ML estimates for real and hypothetical materials (not simulated directly)

compound  space group  theory  result
Ni₃Cu₁₃  Amm2  ML-DFT (r2SCAN)  electronic density of states at the Fermi level N(EF) 0.46 per eV per atom
Na3Ge5TaO14  P321  ML-DFT (r2SCAN)  n-type DOS effective mass 0.4 m_0